These calculated values have been blurred a little, so none is exact

One Ta atom in place of a host Hf atom as a nearest neighbour of substitutional Sr on the Hf site in monoclinic HfO2 was studied in approximate HSE06, where its binding energy of the pair in charge state 0 equals 0.36 eV.
Within approximate HSE06, Cl at a site normally held by O immediately neighbouring Zr on the Al sublattice in alpha-Al2O3 (space group R-3c) (remark: Cl_O–Zr_Al(-1) has rearranged away from the named sites; the host may rearrange around Cl_O–Zr_Al(-1)) is found to have a pair binding energy (Cl_O(+1) + Zr_Al(-1) + e⁻ → Cl_O–Zr_Al(-1)) of 1.95 eV.